Cs4Ga2GdSe9Tl(013) surface (space group No. 2) | ML-r²SCAN | valence band maximum below the vacuum level: 4.2 eV